Estimates, from a fitted model

Mg2AgAl0.3Ga0.7O4 shows an ML-estimated band gap of around 3.12 eV.

This thesis concerns HfLi8O6, which has an ML-estimated formation energy of -2.51 eV/atom.